Approximate values: calculated results with some random noise added.

Modelling the InGaP (75% In)/AlGaAs (62.5% Al) interface, pseudomorphic on In$_{0.125}$Ga$_{0.875}$As(001) with approximate HSE06 + SOC, one finds that the conduction band offset E$_c$(Al$_{0.625}$Ga$_{0.375}$As) − E$_c$(In$_{0.75}$Ga$_{0.25}$P) is 0.3 eV.
The approximate HSE06 + SOC data give the conduction band offset E$_c$(AlAs) − E$_c$(In$_{0.125}$Al$_{0.25}$Ga$_{0.625}$P) for the In$_{0.125}$Al$_{0.25}$Ga$_{0.625}$P/AlAs interface, pseudomorphic on GaAs(110) as about -0.16 eV.
In the approximate HSE06 + SOC description of In0.5Ga0.5As0.75P0.25/Zn0.125Cd0.875S on MgS0.625Se0.375(110) (remark: this method failed a lab check: barrier for electrons), the conduction band offset E$_c$(Zn$_{0.125}$Cd$_{0.875}$S) − E$_c$(In$_{0.5}$Ga$_{0.5}$As$_{0.75}$P$_{0.25}$) is -0.23 eV.
For the conduction band offset E$_c$(Ba$_{0.5}$Pb$_{0.5}$TiO$_3$) − E$_c$(KNbO$_3$) for the KNbO$_3$/Ba$_{0.5}$Pb$_{0.5}$TiO$_3$ interface, pseudomorphic on KTaO$_3$(001) (remark: this method failed a lab check: barrier for electrons), the approximate dielectric-dependent hybrid + SOC value is 0.26 eV.
If you need the conduction band offset E$_c$(GaSb) − E$_c$(InAs$_{0.75}$P$_{0.25}$) for the InAsP (25% P)/GaSb interface, pseudomorphic on GaSb(110), approximate HSE06 + SOC gives 0.8 eV.
Here the conduction band offset E$_c$(In$_{0.8125}$Al$_{0.1875}$As) − E$_c$(Hg$_{0.1875}$Cd$_{0.8125}$S$_{0.5}$Se$_{0.5}$) for Hg0.1875Cd0.8125S0.5Se0.5/In0.8125Al0.1875As on In0.8125Al0.1875As(110) (remark: this method failed a lab check: barrier for electrons) is given by approximate HSE06 + SOC as about 0.09 eV.
The short answer is that the approximate HSE06 + SOC conduction band offset E$_c$(GaAs$_{0.4375}$P$_{0.5625}$) − E$_c$(GaAs$_{0.8125}$P$_{0.1875}$) for GaAs0.8125P0.1875/GaAs0.4375P0.5625 on GaAs0.8125P0.1875(001) is about 0.1 eV.
